# Neural-network predictions (not simulated directly)

ML-HSE06 run on Sr4Ta5Cu5Ag6Se20 (P21/c) finished: estimated electronic band gap = 1.60 eV